Estimates, from a fitted model

# ML-estimated incompressibility [GPa]; ML-estimated linear thermal expansion coefficient [10⁻⁶ K⁻¹]; ML-estimated characteristic Debye temperature [K]; ML-estimated mean atomic volume [Å³ per atom]
cubic LuS2 (Fm-3m): 92 13 281 19.18
P23O6: 20.0 14 309 19.84
CdS1.9O0.1: 67 12 261 21.1
SmAgO2: 106 4.3 258 17.61
TbSiPt3: 165 10 254 17.05
Al0.178Ni0.712B2: 218 9 749 7.87
Al2ZrCaGeO8: 107 3.8 505 13.24
Sc0.82Sn0.18F3.1: 64 0.5 443 15.37
Sr2NiO2Co2Se2: 68 16 242 16.66
DyNb2C: 140 6.9 312 17.25
LiFe0.93Mn0.07PO4: 90 11 569 10.59
Cd3ZrLi6SiGe3: 57 20 333 17.24
HoNbS4 (C2/c): 81 11 291 21.1
H3GaCN: 14.9 24 298 11.32
Cd2Ge: 59 18 231 22.7
Ge2AlTe: 39.0 10 231 26.2
CsSbO3 (Pbcm): 40.5 20 238 19.17
Sn0.85Ge0.15: 51 11 213 29.6
Pr4SbBrO8: 111 11 365 15.92
AlGdSrSO7: 94 10 445 12.43
GaCdO2: 134 7.0 341 13.15
KAlSi2.7Ge0.3O8: 63 8 518 14.03
BiBaBrO2: 40.0 18 187 22.8
AsO: 15.5 34 219 17.43
NAg4BaPO4·Ag2O: 69 17 208 15.82
Li5Si3: 39.4 22 545 15.78
Au3Mn: 135 17 195 16.52
CoS1.92Se0.08: 95 13 448 14.49
AgTlAlCl5: 13.7 25 130 28.4
NiGdGe: 104 13 285 18.14
Mg2TbO5: 143 10 539 11.41
LaSiWO3F7: 47.6 12 289 14.20